Estimated by a model fitted to DFT

We ran surrogate r2SCAN+rVV10 on a film of TaN(11-20) [P-62m] on Y6WO12(11-20) (remark: this method failed a lab check: work of separation) and found that its work of separation W_sep is 1.3 J/m^2.
We ran surrogate r2SCAN+rVV10 on a film of CaTiO3(001) on orthorhombic CaSnO3(100) and found that its work of separation W_sep is 3 J/m^2.
When Fd-3m YIr2(100) on Fm-3m LaSb(100) is calculated with surrogate r2SCAN+rVV10, the work of separation W_sep is 2.1 J/m^2.
We ran surrogate r2SCAN+rVV10 on I4/mmm WSi2(110) on R-3m AgInO2(01-12) (remark: this method failed a lab check: work of separation) and found that its work of separation W_sep is 1.8 J/m^2.
We ran surrogate r2SCAN+rVV10 on F-43m ZnS(110) on R-3m Sb2Te3(0001) and found that its work of separation W_sep is 0.3 J/m^2.
We ran surrogate r2SCAN+rVV10 on a film of NdHg(111) on ZrGe2(010) and found that its work of separation W_sep is 2.3 J/m^2.
When P-3m1 NiTe2(0001) on Pmn21 Cu3PSe4(010) is calculated with surrogate r2SCAN+rVV10 (remark: this method failed a lab check: work of separation), the work of separation W_sep is 0.5 J/m^2.
We ran surrogate r2SCAN+rVV10 on a film of Ca(100) on Li2O(111) (remark: this method failed a lab check: work of separation) and found that its work of separation W_sep is 0.3 J/m^2.
When a film of NdS(100) on PtP2(100) is calculated with surrogate r2SCAN+rVV10 (remark: this method failed a lab check: work of separation), the work of separation W_sep is 2 J/m^2.
We ran surrogate r2SCAN+rVV10 on P213 RhSi(110) on I4/mmm CaO2(001) (remark: this method failed a lab check: work of separation) and found that its work of separation W_sep is 3.4 J/m^2.
When Pm-3m KMgF3(100) on P4/nmm PrOBr(001) is calculated with surrogate r2SCAN+rVV10, the work of separation W_sep is 0.4 J/m^2.
We ran surrogate r2SCAN+rVV10 on a film of body-centered cubic W(110) on tetragonal YSi2(103) and found that its work of separation W_sep is 3.6 J/m^2.